| Formula | Theory | Remark | Work of separation (WoS) [J/m2] |
|---|---|---|---|
| Ag(111)/NbC(110) (rock salt type) | ML-r2SCAN+rVV10 | this method failed a lab check | 2.45 |
| Mo(110)/Nb-terminated NbB2(0001) (aluminium diboride type) | ML-r2SCAN+rVV10 | this method failed a lab check | 5.63 |
| NiAl(110)/In2O3(110) (bixbyite structure) | ML-r2SCAN+rVV10 | this method failed a lab check | 1.86 |
| Pt(111)/SiO2(0001) (quartz structure) | ML-r2SCAN+rVV10 | this method failed a lab check | 0.38 |
| La(001)/PtSi(111) (MnP type) | ML-r2SCAN+rVV10 | this method failed a lab check | 3.21 |
| Ni(111)/V2C(111) (ζ-Fe2N type) | ML-r2SCAN+rVV10 | this method failed a lab check | 4.03 |
| Ru(0001)/Ta2C(01−12) (anti-CdI2 type) | ML-r2SCAN+rVV10 | this method failed a lab check | 4.48 |
| Al3Sc(111)/ZnO(10−10) (wurtzite type) | ML-r2SCAN+rVV10 | this method failed a lab check | 1.80 |
| Al(001)/TiN(110) (rock salt type) | ML-r2SCAN+rVV10 | this method failed a lab check | 2.63 |
| Cu(111)/YF3(010) (β-YF3 type) | ML-r2SCAN+rVV10 | this method failed a lab check | 0.39 |
| Sb(0001)/YB-terminated YB2(11−21) (aluminium diboride type) | ML-r2SCAN+rVV10 | this method failed a lab check | 1.38 |
| Na(110)/Ti-terminated Ti3AlC2(0001) (312 MAX type) | ML-r2SCAN+rVV10 | this method failed a lab check | 1.39 |
| Ir(001) on Ti5Si3(10−10) (Mn5Si3 structure) | ML-r2SCAN+rVV10 | this method failed a lab check | 5.86 |
| Pd(111)/PdSi(111) (MnP type) | ML-r2SCAN+rVV10 | this method failed a lab check | 3.79 |
| Zn(0001) on HfN(110) (rock salt structure) | ML-r2SCAN+rVV10 | this method failed a lab check | 2.46 |
| Pb(111) on W5Si3(101) (W5Si3 structure) | ML-r2SCAN+rVV10 | this method failed a lab check | 1.82 |
| Sb(0001)/WO3(001) (monoclinic tungsten trioxide type) | ML-r2SCAN+rVV10 | this method failed a lab check | 0.39 |
| Ru(0001)/MoB2(10−14) (rhombohedral MoB2 type) | ML-r2SCAN+rVV10 | this method failed a lab check | 4.40 |
| Rh(111)/Ta2C(01−11) (anti-CdI2 type) | ML-r2SCAN+rVV10 | this method failed a lab check | 4.93 |
| Nb(110)/Al-terminated Ti2AlC(0001) (211 MAX type) | ML-r2SCAN+rVV10 | this method failed a lab check | 3.85 |
| Ta(110) on BaSO4(100) (baryte structure) | ML-r2SCAN+rVV10 | this method failed a lab check | 0.87 |
| Pb(111) on LiTaO3(10−10) (lithium niobate structure) | ML-r2SCAN+rVV10 | this method failed a lab check | 0.35 |
| Y(0001) on TaN-ended TaN(10−11) (tungsten carbide structure) | ML-r2SCAN+rVV10 | this method failed a lab check | 3.35 |
| Tl(0001)/Y2O3(110) (bixbyite type) | ML-r2SCAN+rVV10 | this method failed a lab check | 0.67 |
| Zr(0001)/BaO-terminated BaTiO3(001) (cubic perovskite type) | ML-r2SCAN+rVV10 | this method failed a lab check | 1.38 |
| Sn(100)/B-terminated TiB2(0001) (aluminium diboride type) | ML-r2SCAN+rVV10 | this method failed a lab check | 2.27 |
| Bi(0001)/CaF2(111) (fluorite type) | ML-r2SCAN+rVV10 | this method failed a lab check | 0.20 |
| Sb(0001) on BiOCl(001) (matlockite structure) | ML-r2SCAN+rVV10 | this method failed a lab check | 0.26 |
| Zr(0001)/ZrO2(101) (tetragonal zirconia structure) | ML-r2SCAN+rVV10 | this method failed a lab check | 2.39 |
| Pt(111) on ZnWO4(010) (wolframite structure) | ML-r2SCAN+rVV10 | this method failed a lab check | 0.86 |
| Ni(111)/NbSi2(0001) (C40 type) | ML-r2SCAN+rVV10 | this method failed a lab check | 4.77 |
| Cu3Au(111)/Y-terminated YB2(0001) (aluminium diboride type) | ML-r2SCAN+rVV10 | this method failed a lab check | 3.16 |